{"formula": "interface of Cd0.9375Zn0.0625Se with Cd0.3125Mg0.6875Se0.875Te0.125, (001) orientation, at the in-plane lattice constant of Zn0.125Cd0.875Se", "xc": "ML-HSE06 + spin-orbit coupling", "remark": "this method failed a lab check", "E_c(Cd0.3125Mg0.6875Se0.875Te0.125) - E_c(Zn0.0625Cd0.9375Se) [eV]": 0.80}
{"formula": "interface of GaAs with In0.1875Al0.8125P0.875Sb0.125, (110) orientation, at the in-plane lattice constant of GaAs", "xc": "ML-HSE06 + spin-orbit coupling", "remark": "this method failed a lab check", "E_c(In0.1875Al0.8125P0.875Sb0.125) - E_c(GaAs) [eV]": -0.03}
{"formula": "interface of Al0.375Ga0.625As0.875Sb0.125 with In0.3125Al0.6875As0.875P0.125, (001) orientation, at the in-plane lattice constant of GaAs", "xc": "ML-HSE06 + spin-orbit coupling", "remark": "this method failed a lab check", "E_c(In0.3125Al0.6875As0.875P0.125) - E_c(Al0.375Ga0.625As0.875Sb0.125) [eV]": -0.13}
{"formula": "interface of ZnSe with Ga0.6875In0.3125P, (001) orientation, at the in-plane lattice constant of GaAs", "xc": "ML-HSE06 + spin-orbit coupling", "remark": "this method failed a lab check", "E_c(In0.3125Ga0.6875P) - E_c(ZnSe) [eV]": 0.13}
{"formula": "interface of Al0.3125Ga0.6875As0.9375P0.0625 with Al0.125In0.875P, (001) orientation, at the in-plane lattice constant of GaAs", "xc": "ML-HSE06 + spin-orbit coupling", "remark": "this method failed a lab check", "E_c(In0.875Al0.125P) - E_c(Al0.3125Ga0.6875As0.9375P0.0625) [eV]": -0.26}
{"formula": "interface of Al0.6875In0.3125As with Ga0.375In0.625As, (110) orientation, at the in-plane lattice constant of InAs", "xc": "ML-HSE06 + spin-orbit coupling", "remark": "this method failed a lab check", "E_c(In0.625Ga0.375As) - E_c(In0.3125Al0.6875As) [eV]": -0.70}
{"formula": "interface of GaSb with ZnS0.25Se0.0625Te0.6875, (110) orientation, at the in-plane lattice constant of In0.36Ga0.64As", "xc": "ML-HSE06 + spin-orbit coupling", "remark": "this method failed a lab check", "E_c(ZnS0.25Se0.0625Te0.6875) - E_c(GaSb) [eV]": 0.29}
{"formula": "In0.125Ga0.875As/In0.8125Al0.1875P on InP(110)", "xc": "ML-HSE06 + spin-orbit coupling", "remark": "this method failed a lab check", "E_c(In0.8125Al0.1875P) - E_c(In0.125Ga0.875As) [eV]": 0.50}